Properties predicted by machine learning for real and hypothetical materials (not simulated directly)

* Rh₈Cu₁₂Ti₁₅Ta₅ (P4/mmm): ML-r²SCAN formation energy -0.37 eV/atom
* Cd₀.₆₈₇₅Mg₀.₃₁₂₅S₀.₇₅Se₀.₂₅/In₀.₆₈₇₅Ga₀.₃₁₂₅As₀.₄₃₇₅Sb₀.₅₆₂₅ heterostructure, coherently strained to (001)-oriented In₀.₈₇₅Al₀.₁₂₅As: ML-HSE06 with spin–orbit coupling (remark: this method failed a lab check) hole barrier from the first layer into the second -1.85 eV
* nickel monoaluminide (110)/indium oxide (110) (bixbyite structure): ML-r²SCAN+rVV10 (remark: this method failed a lab check) work of separation 1.86 J/m²
* SrSO₄ (Pnma), oxygen self-interstitial: ML-DD-RSH-CAM (remark: further charges may be stable) transition level above valence band (0/-1) 5.22 eV